{"formula": "W3Ni2Si3", "sg": "P63/mcm", "case": "(11-20) surface", "xc": "ML-r2SCAN", "work function [eV]": 4.88}